crystal & symmetry & method & reflectance (450 nm) [%] \\
\hline
ordered Zn$_{0.5}$Mg$_{0.5}$La & P4mm & ML-r2SCAN & 67.6 \\
Sc$_{35}$GaFeBMo$_{42}$ & R$\bar{3}$m & ML-r2SCAN & 53.9 \\
Ca$_2$Co$_3$CuNi$_3$ & P4/nmm & ML-r2SCAN & 54.9 \\
Ni2CuSi2 & C2/m & ML-r2SCAN & 48.0 \\
La$_2$Ta$_2$Cu$_{21}$Pd$_7$ & P4mm & ML-r2SCAN & 55.1 \\
Hf$_3$MgCu$_8$ & R3m & ML-r2SCAN & 54.4 \\
Ba$_4$LiCoGe$_6$ & I$\bar{4}$m2 & ML-r2SCAN & 41.7 \\
Cu$_2$Nb$_3$TeS$_6$ & Amm2 & ML-r2SCAN & 38.5 \\
SrIn$_{28}$GePd$_8$Ru$_7$ & I4/mcm & ML-r2SCAN & 52.0 \\
CuGe$_2$As$_3$ & Imm2 & ML-r2SCAN & 44.4 \\
ZnTh$_6$S$_4$ & Cmcm & ML-r2SCAN & 49.1 \\
TiV$_3$Cu$_4$ & P4/mmm & ML-r2SCAN & 51.3 \\
Ca2Cr3AgAl4 & P-4m2 & ML-r2SCAN & 51.6 \\
Sr$_2$CoGa$_{10}$ & P6$_3$/mmc & ML-r2SCAN & 61.9 \\
Co$_2$As & Cmc2$_1$ & ML-r2SCAN & 50.3 \\
MgBi6PdPt3 & P21 & ML-r²SCAN+rVV10 & 57.9 \\
MgNiIrIn & F$\bar{4}$3m & ML-r2SCAN & 46.8 \\
ordered Ta$_{1.5}$Nb$_{0.5}$Al$_2$V & Pmmn & ML-r2SCAN & 52.5 \\
PbNbS$_2$ & P6$_3$/mmc & ML-r2SCAN & 39.9 \\
Au$_4$Ga$_3$ & I$\bar{4}$3d & ML-r2SCAN & 73.8 \\
SrMgAl$_2$Zn$_{11}$Fe$_4$ & C2/m & ML-r2SCAN & 59.1 \\
Co$_2$CrTe$_6$ & R3 & ML-r2SCAN & 50.2 \\
La3Pd4In2 & C2/m & ML-r2SCAN & 41.9 \\
YZr$_2$Ga & Cmcm & ML-r2SCAN & 48.3 \\